| Formula | Functional | Remark | Electron injection barrier [eV] |
|---|---|---|---|
| ScP on top of Ge(110) | ML-r2SCAN with HSE06 band edges | this method failed a lab check | 0.48 |
| La₃In on top of 4H-SiC(000-1) | ML-r2SCAN with HSE06 band edges | this method failed a lab check | 2.13 |
| ScNi on top of AlP(001) | ML-r2SCAN with HSE06 band edges | this method failed a lab check | 0.32 |
| GdB₆ on top of α-Ga₂O₃(0001) | ML-r2SCAN with HSE06 band edges | this method failed a lab check; 4f levels left out | 0.05 |
| ZrCo₂ on top of 4H-SiC(0001) | ML-r2SCAN with HSE06 band edges | this method failed a lab check | 1.29 |
| YZn12 on Si(001), with segregated Sb | ML-r2SCAN with HSE06 band edges | this method failed a lab check | 0.26 |
| Ti2Ga on Ge(111) | ML-r2SCAN with HSE06 band edges | this method failed a lab check | 0.51 |
| ZrOs on top of Ge(001) | ML-r2SCAN with HSE06 band edges | this method failed a lab check | 0.38 |